Values estimated by a neural network for real and hypothetical materials

Task: estimate the ML-r2SCAN+rVV10 result for Ta5Zr8 [P6_3/mmc, No. 194].
Answer: estimated band-gap energy 0.00 eV

Q: What does ML-r2SCAN meta-GGA give for amorphous Sb48La43Y9 oxynitride with 8% N (remark: a learned potential made the glass)?
A: The estimated electronic gap counting tail states is 2.86 eV.

Q: What does ML-r2SCAN with HSE06's shift give for 46.1SnO2-19.1Al2O3-12.5In2O3-22.4WO3 glass (mol%) (remark: a learned potential made the glass; this method failed a lab check)?
A: The estimated optical gap E_opt from Tauc extrapolation is 3.70 eV.

Q: What does ML-r2SCAN+D3 give for As49Te29Se22 glass (remark: a learned potential made the glass)?
A: The formation energy is 0.07 eV atom⁻¹.

Task: estimate the ML-r2SCAN+rVV10 with HSE06 band edges result for a WS2 (0001)/SnO2 (110) stack, lattice match 3.
Answer: VBM of WS2 relative to SnO2 3.09 eV

Task: estimate the ML-G0W0 with spin-orbit coupling result for Pb3Hf2TiO9 [F222, No. 22].
Answer: estimated band-gap energy 3.81 eV

Task: estimate the ML-r2SCAN meta-GGA result for a crystalline Ir3Zn/a-Al2O3 gate stack (remark: a learned potential made the glass).
Answer: W_sep (unrelaxed) 1.26 J m-2

Task: estimate the ML-r2SCAN meta-GGA result for RbNdFe2O5 [P4/mmm, No. 123].
Answer: bulk modulus B0 122 GPa

Task: estimate the ML-r2SCAN+rVV10 result for Mg2ZnS3 [Cc, No. 9] (remark: without LO-TO splitting).
Answer: highest phonon wavenumber at q = 0 (without LO–TO splitting) 361 1/cm

Task: estimate the ML-r2SCAN+rVV10 with HSE06 band edges result for Cl on Se's site in Sb8Se3S9 [P-1] (in the growth that favours it most) (remark: further charges may be stable).
Answer: ΔHf (EF = E_VBM + Eg/2) 0.03 eV

Task: estimate the ML-HSE06, on the structure from r2SCAN+rVV10 result for Pb3Zr2S7 [Pnma].
Answer: high-frequency dielectric constant (HSE06) 8.9

Q: What does ML-r2SCAN meta-GGA give for glassy Ti46Ta33Ni21 (remark: a learned potential made the glass; the modulus is about 15% above a fully relaxed glass's)?
A: The modulus of elasticity is 106 GPa.

Q: What does ML-r2SCAN+rVV10 with HSE06 band edges give for single-layer HfS2 in contact with Tl (10-10) (remark: this method failed a lab check)?
A: The electron Schottky barrier is 0.24 eV.

Q: What does ML-r2SCAN+rVV10 give for TlCeTe2 [P63/mmc]?
A: The static dielectric constant ε0 is 20.0.

Task: estimate the ML-DFT (PBEsol) result for a TaBe4Ni16Pd3(1 2 0) slab [P2, No. 3].
Answer: surface energy γ 2.48 J m-2

Task: estimate the ML-r2SCAN+rVV10 result for In7Ga8Bi8Sb8Rh [P6_3mc, No. 186].
Answer: elastic shear modulus 24.0 GPa